Machine-learning estimates, not calculations

| compound | space group | system | functional | result |
|---|---|---|---|---|
| polar orthorhombic HfO2 | - | La on Hf's site next to interstitial Be | ML-estimated HSE06 | energy lowering upon pairing, La_Hf(-1) + Be_i(0) → La_Hf–Be_i(-1) 0.37 eV |
| 3C-SiC | F-43m | complex of beryllium at a silicon site and an extra, interstitial hydrogen atom | surrogate HSE06 | binding energy of the pair in charge state 0 2.07 eV |
| monoclinic ZrO2 | - | complex of lanthanum substituting for zirconium and interstitial chlorine | estimated HSE06 | complex binding energy, La_Zr(-1) + Cl_i(-1) → La_Zr–Cl_i(-2) 0.42 eV |